At the ML-r2SCAN with HSE06 band edges level, the F-terminated diamond (100)/Yb₃Ge₅ interface (remark: this method failed a lab check) shows an n-SBH of 0.8 eV.
According to ML-r2SCAN with HSE06 band edges, the N-terminated diamond (110)/IrGe interface (remark: this method failed a lab check) has an n-SBH of 2.5 eV.
According to ML-r2SCAN with HSE06 band edges, the Ge (111)/Ta₂C interface (remark: this method failed a lab check) has an n-SBH of 0.5 eV.
At the ML-r2SCAN with HSE06 band edges level, the AlN (101̄0)/ScRh₃ interface (remark: this method failed a lab check) shows an n-SBH of 2.8 eV.
At the ML-r2SCAN with HSE06 band edges level, the diamond (111)/Zr₃Au interface (remark: this method failed a lab check) shows an n-SBH of 4.0 eV.
According to ML-r2SCAN with HSE06 band edges, the AlGaSb₂ (110)/YIr₂ interface (remark: this method failed a lab check) has an n-SBH of 0.4 eV.
At the ML-r2SCAN with HSE06 band edges level, CaAl2 on AlGaN2(000-1) (remark: this method failed a lab check) shows an n-SBH of 1.4 eV.
At the ML-r2SCAN with HSE06 band edges level, the O-terminated diamond (110)/VSi₂ interface (remark: this method failed a lab check) shows an n-SBH of 3.0 eV.
At the ML-r2SCAN with HSE06 band edges level, the α-Ga₂O₃ (0001)/AuPb₂ interface (remark: this method failed a lab check) shows an n-SBH of 1.5 eV.
According to ML-r2SCAN with HSE06 band edges, the β-Ga₂O₃ (001)/PtGa₂ interface (remark: this method failed a lab check) has an n-SBH of 1.0 eV.
According to ML-r2SCAN with HSE06 band edges, the Ge (100)/TaPd₂ interface (remark: this method failed a lab check) has an n-SBH of 0.6 eV.
At the ML-r2SCAN with HSE06 band edges level, the Si (111)/Pd₂B interface (remark: this method failed a lab check) shows an n-SBH of 0.6 eV.
At the ML-r2SCAN with HSE06 band edges level, VPd2 on InP(001) (remark: this method failed a lab check) shows an n-SBH of 0.4 eV.
At the ML-r2SCAN with HSE06 band edges level, the AlGaAs₂ (001)/Zr₅Pb₃ interface (remark: this method failed a lab check) shows an n-SBH of 0.7 eV.
At the ML-r2SCAN with HSE06 band edges level, the SiGe (110)/Ta₅Si₃ interface (remark: this method failed a lab check) shows an n-SBH of 0.6 eV.
At the ML-r2SCAN with HSE06 band edges level, the Ge (111)/HfW₂ interface (remark: this method failed a lab check) shows an n-SBH of 0.5 eV.
At the ML-r2SCAN with HSE06 band edges level, NiGe on β-Ga2O3(010) (remark: this method failed a lab check) shows an n-SBH of 0.9 eV.
According to ML-r2SCAN with HSE06 band edges, the InGaAs₂ (001)/Ti₃Cu₄ interface (remark: this method failed a lab check) has an n-SBH of -0.2 eV.
At the ML-r2SCAN with HSE06 band edges level, the GaN (0001)/ErZn₁₂ interface (remark: this method failed a lab check; 4f levels left out) shows an n-SBH of 1.2 eV.
At the ML-r2SCAN with HSE06 band edges level, the β-Ga₂O₃ (2̄01)/ErGa₂ interface (remark: this method failed a lab check; 4f levels left out) shows an n-SBH of -0.2 eV.
According to ML-r2SCAN with HSE06 band edges, the Si (110)/Zr₂Co interface (remark: this method failed a lab check) has an n-SBH of 0.4 eV.
According to ML-r2SCAN with HSE06 band edges, the Si (100)/CaPb₃ interface, with As segregated at the interface (remark: this method failed a lab check) has an n-SBH of 0.2 eV.
At the ML-r2SCAN with HSE06 band edges level, the ZnO (0001)/ZrRuSi interface (remark: this method failed a lab check) shows an n-SBH of -0.8 eV.
According to ML-r2SCAN with HSE06 band edges, Pd2B on AlN(0001) (remark: this method failed a lab check) has an n-SBH of 2.9 eV.